ML-r²SCAN+D3 predicts that amorphous Sb-Te (46 at.% Te, balance Sb) (remark: a learned potential made the glass) has an estimated band gap excluding tail states of 0.9 eV.

ML-HSE06 predicts that amorphous silicon lanthanum strontium oxide (Si₀.₅₈La₀.₃₆Sr₀.₀₆O₁.₇₆) (remark: a learned potential made the glass) has an estimated Eg including tail states of 5.8 eV.

ML-r²SCAN+D3 predicts that amorphous Se-As-Sb-Ge (5 at.% As, 4 at.% Sb and 4 at.% Ge, balance Se) (remark: a learned potential made the glass) has an estimated band gap excluding tail states of 1.6 eV.

ML-r²SCAN predicts that amorphous Si70Al30 oxynitride with 39% N (remark: a learned potential made the glass) has an estimated Eg including tail states of 3.6 eV.

ML-r²SCAN+D3 gives amorphous Se-Te-As-Si-Ge (24 at.% Te, 21 at.% As, 10 at.% Si and 4 at.% Ge, balance Se) (remark: a learned potential made the glass) an estimated band gap excluding tail states of 1.5 eV.

ML-r²SCAN+D3 gives amorphous As-S (43 at.% S, balance As) (remark: a learned potential made the glass) an estimated band gap excluding tail states of 1.8 eV.

ML-r²SCAN gives amorphous aluminum magnesium titanium silicon oxide (Al₀.₆₇Mg₀.₁₉Ti₀.₀₈Si₀.₀₆O₁.₄₇₅) (remark: a learned potential made the glass) an estimated Eg including tail states of 3.3 eV.

ML-r²SCAN+D3 gives amorphous Bi30Si5Se65 (remark: a learned potential made the glass) an estimated band gap excluding tail states of 1.5 eV.

ML-r²SCAN+D3 gives amorphous GeTeS₈ (remark: a learned potential made the glass) an estimated band gap excluding tail states of 2.0 eV.

ML-HSE06 predicts that amorphous Ge-Nb-O (cation ratio Ge:Nb = 76:24) (remark: a learned potential made the glass) has an estimated Eg including tail states of 4.7 eV.

ML-r²SCAN+D3 gives amorphous S-Sb-Se-Ge (28 at.% Sb, 18 at.% Se and 7 at.% Ge, balance S) (remark: a learned potential made the glass) an estimated band gap excluding tail states of 1.8 eV.

ML-HSE06 gives amorphous Ge25Te75 (remark: a learned potential made the glass) an estimated band gap excluding tail states of 1.2 eV.

ML-HSE06 gives amorphous silicon aluminum magnesium oxide (Si₀.₇₃Al₀.₂₁Mg₀.₀₆O₁.₈₃₅) (remark: a learned potential made the glass) an estimated Eg including tail states of 5.9 eV.

ML-HSE06 gives amorphous Sb13Ga20Ge19Te40S8 (remark: a learned potential made the glass) an estimated band gap excluding tail states of 1.5 eV.

ML-HSE06 predicts that amorphous silicon lanthanum scandium oxide (Si₀.₃₈La₀.₃₄Sc₀.₂₈O₁.₆₉) (remark: a learned potential made the glass) has an estimated Eg including tail states of 5.6 eV.

ML-HSE06 gives amorphous Si30S70 (remark: a learned potential made the glass) an estimated band gap excluding tail states of 3.9 eV.